Calculated results with some random noise added

monoclinic HfO$_{2}$, complex of a lanthanum-for-hafnium substitution and an yttrium-for-hafnium substitution by approximate HSE06 (remark: the host may rearrange around La_Hf–Y_Hf(0)) → association energy for neutral pair from neutral constituents (positive means attraction) 1.14 eV
α-Al$_{2}$O$_{3}$ (space group R$\bar{3}$c, No. 167), complex of an yttrium-for-aluminum substitution and the oxygen vacancy by approximate HSE06 → association energy for Fermi energy at the conduction band edge (positive means attraction) 1.74 eV